Every entry in this file is a machine-learned estimate of what the listed functional would return, not a calculated or measured result. Some random noise has been added.

The value we adopt for the ML-predicted r2SCAN solute segregation energy (energy with the dopant at its preferred interface site less that with it in the semiconductor) of a single Ru interstitial at the plane of contact between ScNiSi and Si(001) (remark: an idealized interface) is -2.12 eV.
ML-predicted r2SCAN predicts the dopant segregation energy for a single Au interstitial at the boundary between Si(111) and a film of Pd5B2 (relaxed from COD 1525620) (remark: an idealized interface) to be -2.11 eV.
For the bulk-to-interface segregation energy of Al occupying one Si site at the Nb3Rh/SiGe(110) interface (remark: an idealized interface), ML-predicted r2SCAN yields -0.72 eV.
With ML-predicted r2SCAN, the bulk-to-interface segregation energy for an interface between amorphous Zr0.9Y0.1O1.95 and Si(001) containing one Ga atom in place of a host Si atom (remark: an idealized interface; a learned potential made the glass) is 0.13 eV.
For a system consisting of Pd on SiGe(001) with a single C atom replacing Si at the interface (remark: an idealized interface), the ML-predicted r2SCAN segregation energy (energy change on moving the dopant from inside the semiconductor to its most stable interface site) is -0.70 eV.
At the ML-predicted r2SCAN level, the bulk-to-interface segregation energy for the Zn_Si substitutional defect at the SiGe(001) face beneath a layer of TiGe2 (remark: an idealized interface) is -1.2 eV.
The value we adopt for the ML-predicted r2SCAN interface segregation energy (lowest-energy interface site minus semiconductor bulk site) of the amorphous Hf0.6Mg0.4O1.6/Si(001) heterointerface hosting a single Be atom replacing Si (remark: an idealized interface; a learned potential made the glass) is -0.79 eV.
Here the solute segregation energy (energy with the dopant at its preferred interface site less that with it in the semiconductor) for a single Sc interstitial at the plane of contact between Gd and Si(001) (remark: an idealized interface) is given by ML-predicted r2SCAN as -1.04 eV.
ML-predicted r2SCAN puts the bulk-to-interface transfer energy (dopant energy at the best interface site minus that in the semiconductor) for interstitial N at the interface of Si(110) with an overlayer of RhSi (remark: an idealized interface) at -1.1 eV.
Evaluating the segregation energy (dopant energy at the best interface site minus that inside the semiconductor) for the Sc (hcp)/Ge(110) heterointerface hosting a substitutional S atom (remark: an idealized interface) with ML-predicted r2SCAN gives -3.41 eV.
ML-predicted r2SCAN minimum segregation energy (interface minus semiconductor interior, at the most favourable site) for the Pt interstitial at the boundary between Ge(001) and a film of amorphous Lu0.8Nb0.2O1.7 (remark: an idealized interface; a learned potential made the glass): about -0.7 eV.
The dopant segregation energy for an extra Zn atom between lattice sites at the interface of Ge(001) with an overlayer of PtGe2 (remark: an idealized interface), according to ML-predicted r2SCAN, is -2.73 eV.
